Learned estimates of DFT results for real and hypothetical materials:

ML-r2SCAN meta-GGA predicts that Y₃Ru₂Au in P4/mmm has a ħω_p of 4.68 eV. ML-HSE06 hybrid DFT predicts that KLi₆BiO₆ in R-3m has an ion-clamped dielectric constant of 3.23. ML-r2SCAN meta-GGA predicts that Ag₂ZnSnTeSe₃ in Cm has a mean κ_lat at 300 K with no phonon–isotope scattering (r2SCAN phonon BTE) of 0.88 W/m·K. ML-HSE06 hybrid DFT gives ScAl₃₅N₃₆ in P3m1 a predicted band-gap energy of 5.57 eV. ML-r2SCAN meta-GGA gives Pb₂InNb₃N₁₀ in Amm2 a formation energy of -0.33 eV/atom. ML-r2SCAN meta-GGA gives amorphous ZrFeP (atomic ratio Zr:Fe:P = 42:36:22) (remark: a learned potential made the glass) a formation energy per atom (E_form) of -0.52 eV/atom. ML-r²SCAN+rVV10 predicts that amorphous Ga₁₅.₅Sn₁₃.₆In₆.₄Zn₂.₃O₆₂.₃ (remark: a learned potential made the glass) has a formation energy per atom (E_form) of -1.84 eV/atom. ML-r²SCAN+rVV10 with HSE06 band edges gives Pbam PbZrO3(001) on Pnnm RuAs2(101) a VBO (film − the substrate) of -1.98 eV. ML-r²SCAN+U gives CsNa₄V₃O₂F₁₁ in P-1 a conduction-band effective mass of 20.2 m₀. ML-r²SCAN+U gives Li₂CoPWF₁₀ in P-31c a conduction-band effective mass of 28 m₀. ML-r2SCAN meta-GGA predicts that amorphous V60La31Sr9 oxide (remark: a learned potential made the glass) has a formation energy per atom (ΔEf) of -2.92 eV/atom. ML-r2SCAN meta-GGA predicts that Ni₃Pd₁₃Te₂ in C2/m has a predicted band-gap energy of 0.00 eV. ML-r²SCAN+rVV10 predicts that amorphous W85Fe15 oxynitride with 20% N (remark: a learned potential made the glass) has a dens. of 6.47 g/cm³. ML-r²SCAN+rVV10 predicts that C₁₆H₁₈BrNO₂ in P2₁ has a hole eff. mass of 10.5 m₀. ML-r2SCAN meta-GGA gives Fe₃In₈Ge in P-62m a modulus of elasticity in shear of 23.5 GPa. ML-r²SCAN+rVV10 gives Sc3Ge2S in Immm a ħω_p of 3.78 eV. ML-r²SCAN+rVV10 with HSE06 band edges gives Ni(111) on a KMgF₃(110) (cubic perovskite structure) substrate a Schottky barrier Φn of 3.48 eV. ML-r²SCAN+U predicts that BaGa₂(P₂O₇)₂ in P-1 has a B0 of 75 GPa. ML-r2SCAN meta-GGA gives Zr₃AsTe₂(2-1-14) in P31m a meta-GGA (r2SCAN) adsorption energy for *H of -0.79 eV. an ML model of the study of adsorption in HSE06+D4 (starting from r²SCAN's structures) gives La₂Pt₂Al(001) in Immm an E_ads(O) from HSE06+D4 of -2.22 eV. ML-r²SCAN+rVV10 predicts that La5AuS4 in C2/m has a ħω_p of 2.57 eV. ML-r²SCAN+rVV10 with HSE06 band edges predicts that the AuIn₂(111)/ML BiOBr junction (remark: this method failed a lab check) has a Schottky barrier Φn of -0.41 eV. ML-r²SCAN+rVV10 predicts that Si5H11SO2 in Pnma has a predicted band-gap energy of 4.57 eV. ML-r2SCAN meta-GGA predicts that C₈H₁₀BaN₂O₇ in C2/c has an ion-clamped dielectric constant of 2.67. ML-r2SCAN meta-GGA predicts that Ag₂MgHf₃S₈(10-17) in R-3m has an ionization energy of 5.77 eV. ML-r2SCAN meta-GGA predicts that TaGa₂(100) in Cmmm has a γ_surf of 1.47 J/m². ML-r2SCAN meta-GGA gives CsNaCuP7 in P-1 (temperature: 300) a mean κ_lat at 300 K with no phonon–isotope scattering (r2SCAN phonon BTE) of 0.53 W/m·K. ML-HSE06 + spin-orbit coupling gives Ga₀.₅₆₂₅Al₀.₄₃₇₅As/In₀.₄₃₇₅Al₀.₃₇₅Ga₀.₁₈₇₅As, pseudomorphic on Zn₀.₆₂₅Cd₀.₃₇₅Se(001) (remark: this method failed a lab check) a CBO (second layer − the first layer) of -0.32 eV. ML-r2SCAN meta-GGA gives BaAu₂Ge₂(001) in I4/mmm a workfunction of 2.69 eV. ML-r²SCAN+rVV10 with HSE06 band edges gives a PbBrF(001) [P4/nmm]/MgGeAs₂(001) [I-42d] heterostructure a VBO (film − the substrate) of -2.24 eV. ML-r2SCAN meta-GGA gives KOs₂O₂N in P-6m2 a modulus of elasticity in shear of 83 GPa. ML-r2SCAN meta-GGA gives Ag3Al in P-6m2 an electrical resistivity at 300 K of 5.5 μΩ cm.